# Learned estimates of DFT results

Formula	Symmetry	Theory	Elastic stiffness constant C13 [GPa]
tetragonal Th2NiN2	I4/mmm, No. 139	ML-r2SCAN	103
Se3H12FInO8P2	P-1	ML-r2SCAN+rVV10	16
tetragonal Rh2ErGe2	I4/mmm, No. 139	ML-r2SCAN	105
Sc2Co5C4	Fmmm	ML-r2SCAN	139
orthorhombic Sn2Ba5N6	Pbam, No. 55	ML-r2SCAN+rVV10	41
monoclinic Ba2LaB2O6Cl	P2_1/m, No. 11	ML-r2SCAN	48
MoPd5As	P4/mmm	ML-r2SCAN	143
trigonal WLa2O6	P-31m, No. 162	ML-r2SCAN	99
orthorhombic Pd4La3Si4	Immm, No. 71	ML-r2SCAN	89
trigonal Li3O	P-3m1, No. 164	ML-r2SCAN	4
tetragonal Zn2Rh2In	P4/mbm, No. 127	ML-r2SCAN	108
monoclinic Zn2CdSe3	Cc, No. 9	ML-r2SCAN+rVV10	39
monoclinic ordered Al0.7Ga0.3	C2/m, No. 12	ML-r2SCAN	63
Ca2MnZn3Ni4	P-4m2	ML-r2SCAN	79
triclinic Pa2ZrSr3Se2O16	P-1, No. 2	ML-r2SCAN	60
monoclinic Ta2CuTe2Pd3	C2/m, No. 12	ML-r2SCAN	45
hexagonal Pt2HoZnP2	P6_3/mmc, No. 194	ML-r2SCAN	90
rhombohedral V3NaBr8	R-3m, No. 166	ML-r2SCAN+U	11
monoclinic Ag5SbO4	C2/m, No. 12	ML-r2SCAN	85
Ir8In	I4/mmm	ML-r2SCAN	230
monoclinic Ag2Cu2Ga2Ba3	C2, No. 5	ML-r2SCAN	24
GeIrGa	Cmce	ML-r2SCAN	113
NaVTeO5	P-1	ML-r2SCAN	18
HfSc2Ni4Bi2Sb2	I-42m	ML-r2SCAN	63